Machine-learning estimates, not calculations

compound	space group	system	theory	migration barrier [eV]
indium oxide (In$_2$O$_3$)	Ia-3	C interstitial migration, bixbyite, +4 charge state	ML-predicted r2SCAN	1.7
zinc sulfide (ZnS)	F-43m	Zr interstitial migration, zinc-blende, +4 charge state	estimated r2SCAN	1.95
copper oxide (Cu$_2$O)	Pn-3m	Hf interstitial migration, cuprite, +4 charge state	surrogate r2SCAN	1.19
CSi	P6$_3$mc	Cd interstitial migration, 4H, +2 charge state	estimated r2SCAN	1.31
yttrium fluoride (YF$_3$)	Pnma	migration of the $\mathrm{O_{F}}$–$\mathrm{V_{F}}$ pair, orthorhombic, +2 charge state	ML-r2SCAN	0.57
Si2N2O	Cmc21	Pd migration by the interstitial mechanism, orthorhombic, charge +2	surrogate r2SCAN	0.67
aluminum nitride (AlN)	-	migration of the $\mathrm{Mn_{Al}}$–$\mathrm{V_{Al}}$ pair, -1 charge state	ML-HSE06	2.78
aluminum oxide (Al$_2$O$_3$)	C2/m	Co interstitial migration, θ-phase, +2 charge state	surrogate HSE06	0.41